Rough figures, taken from calculations and perturbed at random

formula, space group, system, functional, remark, result
aluminum nitride, -, C–S defect pair (CN–SN), approximate hybrid DFT (HSE06), -, E_b for (C(N)–S(N))^+ formed from C(N)^0 + S(N)^+ (energy cost of separating the pair) 0.26 eV
anatase TiO2, I41/amd, Nb on Ti's site next to interstitial H, approximate hybrid DFT (HSE06), -, E_b for (Nb(Ti)–H(i))^2+ formed from Nb(Ti)^+ + H(i)^+ (energy cost of separating the pair) 0.38 eV
silicon, -, In–N defect pair (InSi–NSi), approximate hybrid DFT (HSE06), -, E_b for Fermi energy at the conduction band edge (energy cost of separating the pair) 0.85 eV
zinc-blende GaSb, F-43m, Si on Sb's site next to Zn on Ga's site, approximate hybrid DFT (HSE06), -, E_b for (Si(Sb)–Zn(Ga))^2- formed from Si(Sb)^- + Zn(Ga)^- (energy cost of separating the pair) -0.28 eV
sinoite (disilicon dinitride oxide), -, C–vacancy defect pair (CN–VN), approximate hybrid DFT (HSE06), C_N–v_N(0) can rearrange into a lower defect; C_N–v_N can rearrange into a lower defect; v_N(0) can rearrange into a lower defect; v_N can rearrange into a lower defect, E_b for Fermi energy at mid-gap (energy cost of separating the pair) 0.94 eV
gallium nitride, -, vacancy–H defect pair (V(N)–H(i)), approximate hybrid DFT (HSE06), the atom fills the vacancy, E_b for (V(N)–H(i))^2+ formed from V(N)^+ + H(i)^+ (energy cost of separating the pair) 0.39 eV
monoclinic zirconia, "P2_1/c, no. 14", Mg–vacancy defect pair (MgZr–VO), approximate hybrid DFT (HSE06), -, E_b for (Mg(Zr)–V(O))^0 formed from Mg(Zr)^2- + V(O)^2+ (energy cost of separating the pair) 1.73 eV
alpha-Al2O3, R-3c, Ge on Al's site next to Zn on Al's site, approximate hybrid DFT (HSE06), -, E_b for (Ge(Al)–Zn(Al))^0 formed from Ge(Al)^+ + Zn(Al)^- (energy cost of separating the pair) 0.69 eV
2H-molybdenum disulfide, -, Nb–vacancy defect pair (NbMo–VMo), approximate hybrid DFT (HSE06), -, E_b for neutral pair from neutral constituents (energy cost of separating the pair) 0.21 eV
monoclinic HfO2, P21/c, Ba on Hf's site next to interstitial Cu, approximate hybrid DFT (HSE06), -, E_b for (Ba(Hf)–Cu(i))^- formed from Ba(Hf)^2- + Cu(i)^+ (energy cost of separating the pair) 0.93 eV
rutile SnO2, P42/mnm, Al on Sn's site next to In on Sn's site, approximate hybrid DFT (HSE06), -, E_b for (Al(Sn)–In(Sn))^2- formed from Al(Sn)^- + In(Sn)^- (energy cost of separating the pair) -0.26 eV
cadmium telluride, -, Cl–vacancy defect pair (ClTe–VCd), approximate hybrid DFT (HSE06), -, E_b for (Cl(Te)–V(Cd))^- formed from Cl(Te)^+ + V(Cd)^2- (energy cost of separating the pair) 1.21 eV
beta-silicon nitride, -, Hf–O defect pair (HfSi–ON), approximate hybrid DFT (HSE06), some electrons of Hf_Si(-2) may be the host's own; the host may rearrange around O_N(-3); some electrons of O_N(-3) may be the host's own, E_b for Fermi energy at the conduction band edge (energy cost of separating the pair) 0.83 eV
zinc-blende GaP, F-43m, vacancy of Ga next to interstitial H, approximate hybrid DFT (HSE06), v_Ga can rearrange into a lower defect, E_b for (V(Ga)–H(i))^- formed from V(Ga)^2- + H(i)^+ (energy cost of separating the pair) 2.5 eV
beta-gallium oxide, "C2/m, no. 12", Zn–H defect pair (Zn(Ga)–H(i)), approximate hybrid DFT (HSE06), -, E_b for neutral pair from neutral constituents (energy cost of separating the pair) 3.82 eV
indium phosphide, -, Mg–Si defect pair (MgIn–SiIn), approximate hybrid DFT (HSE06), -, E_b for neutral pair from neutral constituents (energy cost of separating the pair) 2.15 eV